Calculated results with some random noise added

baddeleyite-type HfO2, H_i-H_i complex / approximate HSE / complex binding energy ((H_i–H_i)^× from H_i′ + H_i^•, energy cost of separating the pair): 1.16 eV